Estimates, from a fitted model

K₃Ce₃YF₁₅ is described by an ML-estimated formation enthalpy of -4.1 eV atom⁻¹. KSrN is described by an ML-estimated formation enthalpy of -0.34 eV atom⁻¹. YS2 is described by an ML-estimated formation enthalpy of -2.0 eV atom⁻¹. La2O2Sn2 is described by an ML-estimated formation enthalpy of -2.5 eV atom⁻¹. MoBr₅ (C2/m) is described by an ML-estimated formation enthalpy of -0.48 eV atom⁻¹. Ba6Mg3TcGe6O23 is described by an ML-estimated formation enthalpy of -2.7 eV atom⁻¹. NaC₃ is described by an ML-estimated formation enthalpy of 0.19 eV atom⁻¹.